Rough figures, taken from calculations and perturbed at random

Formula	Space group	Case	Theory	Remark	Result
corundum (Al<sub>2</sub>O<sub>3</sub>)	-	Ca dopant on an Al site next to a Cl dopant on an O site (Ca<sub>Al</sub>–Cl<sub>O</sub>)	approximate hybrid DFT (HSE06)	-	transition level below conduction band (+2/+1) 7.63 eV
monoclinic HfO<sub>2</sub>	P2<sub>1</sub>/c, no. 14	Y dopant on a Hf site next to an interstitial F atom (Y<sub>Hf</sub>–F<sub>i</sub>)	approximate hybrid DFT (HSE06)	Y_Hf–F_i(+1) can rearrange into a lower defect; Y_Hf–F_i(+1) is lower with its parts further apart; the host may rearrange around Y_Hf–F_i(+1); a lower state of Y_Hf–F_i(+1) may be missing; Y_Hf–F_i can rearrange into a lower defect; the host may rearrange around Y_Hf(+1); F_i(+1) can rearrange into a lower defect; F_i can rearrange into a lower defect	binding energy (positive if they attract) (Fermi level at the host's own trapped hole's level) 0.87 eV
HfZrO<sub>4</sub>	Pc, no. 7	vacancy on the Zr sublattice next to an interstitial H atom (V<sub>Zr</sub>–H<sub>i</sub>), alloy in an ordered configuration	approximate hybrid DFT (HSE06)	v_Zr–H_i(-5) may not be converged; v_Zr can rearrange into a lower defect	binding energy (positive if they attract) (v_Zr(-4) + H_i(-1) → v_Zr–H_i(-5)) 0.01 eV